hafnium ditelluride–single-layer indium monoselenide interface / ML-r2SCAN+rVV10 / Wad (unrelaxed): 0.26 J/m²
monolayer MoSe2 on Pb(100) / ML-r2SCAN+rVV10 / Wad (unrelaxed): 0.38 J/m²